Crystal & Method & Remark & n-type barrier height [eV] \\
\hline
Nb2GaC (0001)/SrN2O6 (100) contact & ML-r2SCAN+rVV10 with HSE06 band edges & this method failed a lab check & 1.16 \\
CoSn2 (100)/trigonal SiO2 (10-10) contact & ML-r2SCAN+rVV10 with HSE06 band edges & this method failed a lab check & 3.83 \\